# Learned estimates of DFT results for possibly hypothetical materials (not simulated directly)

[ML-r²SCAN+rVV10 with HSE06 band edges] TaN(10-11) (P-62m)/BiOF(001) (P4/nmm) contact (remark: this method failed a lab check): electron barrier = 0.4 eV
[ML-r²SCAN+rVV10 with HSE06 band edges] Y2C(0001) (R-3m)/SnO2(100) (P42/mnm) contact (remark: this method failed a lab check): electron barrier = -0.7 eV
[ML-r²SCAN+rVV10 with HSE06 band edges] Pt(100) (Fm-3m)/ZrS3(001) (P21/m) contact (remark: this method failed a lab check): electron barrier = 0.3 eV
[ML-r²SCAN+rVV10 with HSE06 band edges] MnSb(10-10) (P63/mmc)/NaI(100) (Fm-3m) contact (remark: this method failed a lab check): electron barrier = 2.6 eV